Surrogate-model predictions

theta-Al2O3, Mg on the Al site neighboring S on the O site / estimated HSE06 (remark: shallow levels aren't counted) / (0/-) charge transition level above the VBM: 2.11 eV
baddeleyite (ZrO2), O on the Zr site neighboring interstitial Ni / ML-HSE06 (remark: shallow levels aren't counted) / (3-/4-) charge transition level above the VBM: 4.32 eV